Output of a DFT surrogate for possibly hypothetical materials.

ML-r2SCAN+rVV10 shifted to the HSE06 gap gives NdAgS2 (space group R-3m, rhombohedral) a Δn(λ → ∞) of 0.104.

ML-r2SCAN shifted to the HSE06 gap gives Sn3N4 (tritin tetranitride) (space group P31c, trigonal) a Δn(λ → ∞) of 0.0157.

ML-r2SCAN shifted to the HSE06 gap predicts that Ni2Al2O5 (space group R3m, rhombohedral) has a Δn(λ → ∞) of 0.0166.

ML-r2SCAN shifted to the HSE06 gap predicts that GaSnO(BO3) (space group Pnma, orthorhombic) has a Δn(λ → ∞) of 0.111.

ML-r2SCAN shifted to the HSE06 gap predicts that Ba5(PO4)3Cl (barium chloride phosphate) (space group P63/m, hexagonal) has a Δn(λ → ∞) of 0.0045.

ML-r2SCAN+rVV10 shifted to the HSE06 gap gives W2Se3S (space group I212121, orthorhombic) a Δn(λ → ∞) of 0.69.

ML-r2SCAN shifted to the HSE06 gap gives Sm2ThS5 (space group Pbam, orthorhombic) a Δn(λ → ∞) of 0.032.

ML-r2SCAN shifted to the HSE06 gap gives ZnYb2O4 (space group Cc, monoclinic) a Δn(λ → ∞) of 0.029.

ML-r2SCAN shifted to the HSE06 gap predicts that LaBiSiO5 (space group Pbca, orthorhombic) has a Δn(λ → ∞) of 0.0236.

ML-r2SCAN+rVV10 shifted to the HSE06 gap predicts that Cs2InCl5 (space group P4/mmm, tetragonal) has a Δn(λ → ∞) of 0.0183.

ML-r2SCAN shifted to the HSE06 gap with spin–orbit coupling gives CsKSn2P2 (space group P3m1, trigonal) a Δn(λ → ∞) of 0.38.

ML-r2SCAN shifted to the HSE06 gap gives BaAgCuS2 (space group Cmme, orthorhombic) a Δn(λ → ∞) of 0.117.

ML-r2SCAN+rVV10 shifted to the HSE06 gap predicts that TiH2I3 (space group P63/mmc, hexagonal) has a Δn(λ → ∞) of 0.182.

ML-r2SCAN shifted to the HSE06 gap gives HoKP4O12 (space group P21/c, monoclinic) a Δn(λ → ∞) of 0.0162.

ML-r2SCAN+rVV10 shifted to the HSE06 gap gives C6H10P2O2 (space group P-1, triclinic) a Δn(λ → ∞) of 0.130.

ML-r2SCAN+rVV10 shifted to the HSE06 gap gives FrNaSrCl4 (space group P21/m, monoclinic) a Δn(λ → ∞) of 0.0190.

ML-r2SCAN+U shifted to the HSE06 gap predicts that EuMn(CO3)2 (space group R-3, rhombohedral) has a Δn(λ → ∞) of 0.167.

ML-r2SCAN+rVV10 shifted to the HSE06 gap gives SnZrInBr6 (space group P-31c, trigonal) a Δn(λ → ∞) of 0.052.

ML-r2SCAN shifted to the HSE06 gap with spin–orbit coupling gives RbIAl2Cl8 (space group R-3, rhombohedral) a Δn(λ → ∞) of 0.063.

ML-r2SCAN+rVV10 shifted to the HSE06 gap gives ScSbS4 (space group P-1, triclinic) a Δn(λ → ∞) of 0.30.

ML-r2SCAN+rVV10 shifted to the HSE06 gap predicts that CsK2RbGe2Se2S2 (space group Imm2, orthorhombic) has a Δn(λ → ∞) of 0.40.

ML-r2SCAN+rVV10 shifted to the HSE06 gap predicts that Tl2HgCdInTa3O14 (space group P-1, triclinic) has a Δn(λ → ∞) of 0.074.

ML-r2SCAN shifted to the HSE06 gap predicts that Na5ReO6 (space group C2/m, monoclinic) has a Δn(λ → ∞) of 0.0234.

ML-r2SCAN+rVV10 shifted to the HSE06 gap gives Tl3AsSe4 (space group Pnma) a Δn(λ → ∞) of 0.091.